Estimates, from a fitted model

# ML-estimated work function Φ [electron-volts]
BaTi6 = 2.92
Fe0.85Ir0.15 = 4.20
TeAuF7 = 6.51
La0.29Sr0.71Ni6 = 3.71
La0.42Sr0.58B6 = 2.59
LaSmO3 = 3.82
Na4MgTi6S6N6 = 3.88
Hf0.5Ti0.5C0.96 = 4.26
Ca0.5Y0.5B6 = 3.46
Ca0.6Sm1.4CoO4 = 4.29
GaSiTe = 4.83
Tl0.75In0.25 = 3.82
Pr0.9La0.1B5.87 (Pm-3m) = 2.88
Cd0.4Cu0.6Bi2O4 = 5.36
RbCa3PtCl9 = 4.68
ordered Ba0.5Ca1.5Si = 2.82